Estimates for ideal, clean interfaces

Formula & Method & Remark & Work of separation [J/m²] \\
\hline
TiSb2 (112)/bcc W (110) & surrogate r2SCAN+rVV10 & - & 3.3 \\
HoTl (111)/Na2S (111) & surrogate r2SCAN+rVV10 & this method failed a lab check: work of separation & 0.7 \\
P6/mmm LaCu2(10-11) on Fm-3m NdTe(100) & surrogate r2SCAN+rVV10 & - & 1.3 \\
Mg2Ge (110)/Rb2Se (110) & surrogate r2SCAN+rVV10 & - & 0.7 \\
Pd20Te7 (01-12)/ScPt3 (100) & surrogate r2SCAN+rVV10 & - & 3.2 \\
tetragonal MoO2 (101)/HfW2 (110) & surrogate r2SCAN+rVV10 & - & 4.1 \\
Cu2HgGeS4 (103)/tetragonal BaTiO3 (110) & surrogate r2SCAN+rVV10 & - & 0.7 \\
P6222 NbSi2(10-10) on Pna21 BiInO3(100) & surrogate r2SCAN+rVV10 & this method failed a lab check: work of separation & 2.2 \\
TaN (10-11) [P-6m2]/Nb (110) & surrogate r2SCAN+rVV10 & - & 4.5 \\
BaNb4O6 (001)/PbClF (001) & surrogate r2SCAN+rVV10 & this method failed a lab check: work of separation & 0.8 \\
TaRu (110)/ZrSe2 (0001) & surrogate r2SCAN+rVV10 & this method failed a lab check: work of separation & 1.6 \\
Ni (111) in contact with rutile-structured GeO2 (110) & surrogate r2SCAN+rVV10 & this method failed a lab check: a work of adhesion's change between two substrates & 1.5 \\
PtSn (10-10)/Nb3Si2 (100) & surrogate r2SCAN+rVV10 & - & 2.7 \\
PdTe2 (0001)/ZrTe (10-11) & surrogate r2SCAN+rVV10 & - & 1.9 \\
NbAu2 (10-11)/PbSb2O6 (10-12) & surrogate r2SCAN+rVV10 & this method failed a lab check: work of separation & 2.1 \\
Zr2Ni (110)/Au (111) & surrogate r2SCAN+rVV10 & - & 3.8 \\
Cr3Si (100)/PtGe2 (101) & surrogate r2SCAN+rVV10 & - & 3.7 \\
Sr2NBr (0001)/ThO2 (111) & surrogate r2SCAN+rVV10 & - & 0.3 \\
HfH2 (101)/HfSe3 (10-1) & surrogate r2SCAN+rVV10 & this method failed a lab check: work of separation & 1.6 \\
ZrW2 (100)/Ta3N5 (110) & surrogate r2SCAN+rVV10 & this method failed a lab check: work of separation & 3.5 \\
Ru (0001) in contact with Mo-terminated Mo3Si (110) & surrogate r2SCAN+rVV10 & this method has passed no lab check, and failed one on pairs that react & 5.2 \\
Fe (110) in contact with CoO-terminated PtCoO2 (01−11) & surrogate r2SCAN+rVV10 & this method has passed no lab check, and failed one on pairs that react & 3.2 \\
P-6m2 WN(10-10) on P42/mnm MoO2(100) & surrogate r2SCAN+rVV10 & - & 0.8 \\
Sr (10-10)/Y4C5 (010) & surrogate r2SCAN+rVV10 & - & 1.8 \\